Estimates from a network trained on simulations (not calculations):

| compound | symmetry | system | functional | remark | result |
|---|---|---|---|---|---|
| chromium monosilicide (CrSi) | P4/nmm | (001) face | ML-r²SCAN | - | work function Φ 4.46 eV |
| P3C2 | R-3c | - | ML-r²SCAN | - | bulk elastic modulus 114 GPa |
| Ba3Sr3Ge4 | Amm2 | (115) face | ML-r²SCAN | - | work function Φ 2.50 eV |
| SrBiSe2F | P4/nmm | (103) face, from the bulk band edges | ML-HSE06 | - | valence band maximum below the vacuum level 5.15 eV |
| Cs4Cd2TePtCl12 | P21/m | - | ML-r2SCAN+rVV10 | - | effective hole mass 2.20 m0 |
| Cu(111) in contact with LiGaO2(010) (β-NaFeO2 type) | - | - | ML-r2SCAN+rVV10 | this method failed a lab check | work of interfacial separation per unit area 1.25 J/m^2 |
| Na3CeSnSbSe6 | P-3m1 | - | ML-r2SCAN+rVV10 | - | bulk elastic modulus 41.1 GPa |
| In0.3125Al0.6875As0.8125P0.1875/ZnTe0.5625S0.4375 interface, (001) orientation, at the in-plane lattice constant of In0.125Al0.875Sb | - | - | ML-HSE06 + SOC | this method failed a lab check | E_v(In0.3125Al0.6875As0.8125P0.1875) - E_v(ZnS0.4375Te0.5625) 0.08 eV |
| Cu(111) in contact with CeO2(111) (fluorite type) | - | - | ML-r2SCAN+rVV10 | this method failed a lab check | work of interfacial separation per unit area 1.27 J/m^2 |
| Y2TiO5 | Pnma | H_i center | an ML model of the study of a defect (r2SCAN, against HSE06's band edges, with one trapped carrier's self-interaction removed) | further charges may be stable | defect formation energy (DFE) with E_F at the center of the band gap, under defect-favoring growth conditions 0.63 eV |
| HfS2 monolayer on a Ru(0001) electrode | - | - | ML-r2SCAN+rVV10 with HSE06 band edges | this method failed a lab check | n-SBH 0.41 eV |
| Ga0.5In0.5P/Hg0.1875Zn0.375Mg0.4375S interface, (001) orientation, at the in-plane lattice constant of In0.5625Ga0.4375P | - | - | ML-HSE06 + SOC | this method failed a lab check | E_v(In0.5Ga0.5P) - E_v(Hg0.1875Zn0.375Mg0.4375S) 1.08 eV |